Properties predicted by machine learning for possibly hypothetical materials:

ThO2(110) covered by Cu(001) / ML-r²SCAN+rVV10 with HSE06 band edges / n-type barrier height: 3.01 eV